Machine-learning estimates, not calculations

ML-r2SCAN+rVV10 predicts that the CaCu5-type YCo5(0001)/hexagonal Ti(0001) interface has an ideal work of separation of 5.32 J/m².
ML-r2SCAN+rVV10 gives Fd-3m TiW(100) [bcc (100)] on P4/mmm TaRu(101) an ideal work of separation of 4.46 J/m².
ML-r2SCAN+rVV10 gives CoAl(110) on Ta3N5(011) (pseudobrookite structure) (remark: this method failed its lab check) an ideal work of separation of 1.64 J/m².
ML-r2SCAN+rVV10 predicts that P-6m2 NbN(10-10) on F-43m YNiSb(110) (remark: this method failed a lab check: work of separation) has an ideal work of separation of 1.81 J/m².